BaSr4Nb2Cu2As6 (space group Imm2) / ML-DFT (r2SCAN) / resistivity times mean free path along worst axis: 225 ×10⁻¹⁶ Ω m²
Zr2NbBi (space group P4/mmm) / ML-DFT (r2SCAN) / resistivity times mean free path along worst axis: 17 ×10⁻¹⁶ Ω m²
Mn2Nb3Ag6PdRh12 (space group Fmmm) / ML-DFT (r2SCAN) / resistivity times mean free path along worst axis: 27 ×10⁻¹⁶ Ω m²
Nb2V2Sb2IrRh (space group C2) / ML-DFT (r2SCAN) / resistivity times mean free path along worst axis: 53 ×10⁻¹⁶ Ω m²
Mg3Ag2Pd (space group Cmmm) / ML-DFT (r2SCAN) / resistivity times mean free path along worst axis: 11 ×10⁻¹⁶ Ω m²
CaPdGe (space group Pnma) / ML-DFT (r2SCAN) / resistivity times mean free path along worst axis: 23 ×10⁻¹⁶ Ω m²
W2Cr3Si (space group R-3m) / ML-DFT (r2SCAN) / resistivity times mean free path along worst axis: 12 ×10⁻¹⁶ Ω m²
Y5ZnSi2 (space group I4/mcm) / ML-DFT (r2SCAN) / resistivity times mean free path along worst axis: 43 ×10⁻¹⁶ Ω m²
CaFe4Al8 (space group I4/mmm) / ML-DFT (r2SCAN) / resistivity times mean free path along worst axis: 20 ×10⁻¹⁶ Ω m²
LaPd5As2 (space group R-3m) / ML-DFT (r2SCAN) / resistivity times mean free path along worst axis: 24 ×10⁻¹⁶ Ω m²
Zr2CaMn4Zn3 (space group P-4m2) / ML-DFT (r2SCAN) / resistivity times mean free path along worst axis: 58 ×10⁻¹⁶ Ω m²
Ca2GaCu2Al7 (space group R-3m) / ML-DFT (r2SCAN) / resistivity times mean free path along worst axis: 35 ×10⁻¹⁶ Ω m²
Y4RhBi (space group C2/c) / ML-DFT (r2SCAN) / resistivity times mean free path along worst axis: 51 ×10⁻¹⁶ Ω m²
Sr2CaLa3ZnIn2Ag3 (space group Pmmm) / ML-DFT (r2SCAN) / resistivity times mean free path along worst axis: 37 ×10⁻¹⁶ Ω m²
W2ZnRh (space group P4/mmm) / ML-DFT (r2SCAN) / resistivity times mean free path along worst axis: 16 ×10⁻¹⁶ Ω m²
BaMg2AuIn (space group I4mm) / ML-DFT (r2SCAN) / resistivity times mean free path along worst axis: 17 ×10⁻¹⁶ Ω m²
Ca2NiPd4Ge3 (space group P-4m2) / ML-DFT (r2SCAN) / resistivity times mean free path along worst axis: 26 ×10⁻¹⁶ Ω m²
Ba2Au3Al4Ge (space group P-4m2) / ML-DFT (r2SCAN) / resistivity times mean free path along worst axis: 48 ×10⁻¹⁶ Ω m²
V3Cr (space group P31m) / ML-DFT (r2SCAN) / resistivity times mean free path along worst axis: 10 ×10⁻¹⁶ Ω m²
MgPdPt2 (space group P4/mmm) / ML-DFT (r2SCAN) / resistivity times mean free path along worst axis: 8 ×10⁻¹⁶ Ω m²
Ta2MnZn2Mo9Pt5 (space group I4/mmm) / ML-DFT (r2SCAN) / resistivity times mean free path along worst axis: 37 ×10⁻¹⁶ Ω m²
Y5Si4S (space group Immm) / ML-r2SCAN+rVV10 / resistivity times mean free path along worst axis: 56 ×10⁻¹⁶ Ω m²
Co16Ru47Cu (space group Cm) / ML-DFT (r2SCAN) / resistivity times mean free path along worst axis: 15 ×10⁻¹⁶ Ω m²
Ir2GeP (space group P21/c) / ML-DFT (r2SCAN) / resistivity times mean free path along worst axis: 81 ×10⁻¹⁶ Ω m²
TiWCo6 (space group Pmm2) / ML-DFT (r2SCAN) / resistivity times mean free path along worst axis: 21 ×10⁻¹⁶ Ω m²
Pd6SiBi2 (space group Immm) / ML-DFT (r2SCAN) / resistivity times mean free path along worst axis: 22 ×10⁻¹⁶ Ω m²
Ca3Ag4Y4 (space group C2/m) / ML-DFT (r2SCAN) / resistivity times mean free path along worst axis: 35 ×10⁻¹⁶ Ω m²
VNiB (space group C2/m) / ML-DFT (r2SCAN) / resistivity times mean free path along worst axis: 21 ×10⁻¹⁶ Ω m²
CaWRu2C (space group P4/mmm) / ML-DFT (r2SCAN) / resistivity times mean free path along worst axis: 17 ×10⁻¹⁶ Ω m²
LaMg4Ni2 (space group P42/nmc) / ML-DFT (r2SCAN) / resistivity times mean free path along worst axis: 21 ×10⁻¹⁶ Ω m²
Ti3Cu4Si6 (space group I4/mmm) / ML-DFT (r2SCAN) / resistivity times mean free path along worst axis: 50 ×10⁻¹⁶ Ω m²
Mg2ZrRh4Sb3 (space group P-4m2) / ML-DFT (r2SCAN) / resistivity times mean free path along worst axis: 36 ×10⁻¹⁶ Ω m²